Surrogate-model predictions for known or invented materials.

- hexagonal yttrium cobalt indium sulfide (Y3CoInS7) (P6_3): ML-HSE06 estimated electronic band gap 2.28 eV
- La2MnO2Se2 (P-4m2): ML-HSE06 estimated electronic band gap 3.17 eV
- monoclinic C5H5N5O5 (C2/c): ML-HSE06 estimated electronic band gap 5.02 eV
- MgSc2Nb3Sn4Sb2Rh6 (Pmn21): ML-HSE06 estimated electronic band gap 0.10 eV
- RbNa2LaCl6 (R3): ML-HSE06 estimated electronic band gap 6.66 eV
- BHg(O2)2 (P21/c): ML-HSE06 estimated electronic band gap 2.49 eV
- monoclinic ordered Mg0.5Cd0.5Se (Cm): ML-HSE06 estimated electronic band gap 2.47 eV
- triclinic Ba4Ce2GePtSe10 (P-1): ML-HSE06 estimated electronic band gap 1.39 eV